# Approximate values from a learned model for possibly hypothetical materials

When the (001) surface of SrRhPdInPt (P4/nmm) is calculated with ML-r2SCAN, the surface energy γ is 1.1 J m-2.